Rough figures, taken from calculations and perturbed at random

Within approximate r2SCAN, Co migration by the interstitial mechanism in SiC in F-43m (3C, charge +1, unpaired electrons: 2) is found to have a migration barrier (in all three dimensions) of 2.38 eV.

Within approximate HSE06, a nearest-neighbor pair of Zr substituting for Hf and Ti replacing a Hf atom in monoclinic HfO2 in P21/c is found to have a stabilization energy of the pair in Ti_Hf(0) + Zr_Hf(0) → Ti_Hf–Zr_Hf(0) of 0.27 eV.

Within approximate HSE06, substitutional F on the O sublattice next to Ti on the Al site in α-Al2O3 is found to have a +2/+1 ionization level above the VBM of 3.35 eV.